{"formula": "Sc2SnN", "sg": "P63/mmc", "xc": "ML-r²SCAN", "resistivity ρ at 300 K [micro-ohm cm]": 17.5}
{"formula": "ScNi3Ge2", "sg": "P63/mmc", "xc": "ML-r²SCAN", "resistivity ρ at 300 K [micro-ohm cm]": 18.1}
{"formula": "SrGe6", "sg": "Cmcm", "xc": "ML-r²SCAN", "resistivity ρ at 300 K [micro-ohm cm]": 36.3}
{"formula": "Mn in W at 750 K", "xc": "ML-r²SCAN", "grain boundary segregation free energy [eV]": -0.63}
{"formula": "SiO2/HfO2 (amorphous, oxide dipole layer with Lu/Eu = 75/25)", "xc": "ML-r²SCAN", "remark": "a learned potential made the glass; this method failed a lab check; the HfO2 is largely crystalline", "threshold-voltage change (ΔV_TH) [V]": -0.302}
{"formula": "Y3RuSb4", "sg": "Pmc21", "case": "neutral Ru-site vacancy (V_Ru), ruthenium chemical potential at its upper limit", "xc": "ML-r²SCAN", "ΔE_f [eV]": 0.49}
{"formula": "Ca5Zn8Ag2Pt4", "sg": "I4/m", "xc": "ML-r²SCAN", "bulk elastic modulus [GPa]": 72}
{"formula": "SiNCP", "sg": "P3m1", "case": "(11-20) surface", "xc": "ML-r²SCAN", "IP [eV]": 5.44}